Estimated by a model fitted to DFT

## film of hexagonal NiAs(10-10) on cubic YP(100)
ML-estimated r²SCAN+rVV10 results
interface separation energy: 0.94 J m-2

## film of rhombohedral CaCN2(11-20) on orthorhombic CaZrO3(010)
ML-estimated r²SCAN+rVV10 results
interface separation energy: 1.01 J m-2

## film of L12 CuAu3(110) on rhombohedral Sr2NBr(10-14)
ML-estimated r²SCAN+rVV10 results
remark: this method failed a lab check: work of separation
interface separation energy: 1.52 J m-2

## film of tetragonal TiSb2(101) on CsCl-type NdZn(100)
ML-estimated r²SCAN+rVV10 results
interface separation energy: 2.33 J m-2

## film of cubic MgPd(110) on orthorhombic RuSb2(110)
ML-estimated r²SCAN+rVV10 results
remark: this method failed a lab check: work of separation
interface separation energy: 1.86 J m-2

## film of monoclinic CuAl(11-2) on rutile IrO2(100)
ML-estimated r²SCAN+rVV10 results
interface separation energy: 4.78 J m-2

## film of cubic AuZn(110) on tetragonal Nb5Ge3(211)
ML-estimated r²SCAN+rVV10 results
interface separation energy: 2.84 J m-2

## Pb(001)/HfO2(101) (tetragonal zirconia type)
ML-estimated r²SCAN+rVV10 results
remark: this method failed a lab check: a work of adhesion's change between two substrates
work of interfacial separation per unit area: 0.44 J m-2

## film of pyrochlore La2Zr2O7(110) on tetragonal BaSrTi2O6(100) [perovskite (110)]
ML-estimated r²SCAN+rVV10 results
interface separation energy: 0.98 J m-2

## film of cubic CeO2(110) on monoclinic AlNbO4(20-1)
ML-estimated r²SCAN+rVV10 results
interface separation energy: 0.6 J m-2

## film of tetragonal Sn(110) on tetragonal MnAl(001)
ML-estimated r²SCAN+rVV10 results
interface separation energy: 2.56 J m-2

## film of tetragonal Zr3GeO8(001) on cubic RuGe(110)
ML-estimated r²SCAN+rVV10 results
interface separation energy: 0.8 J m-2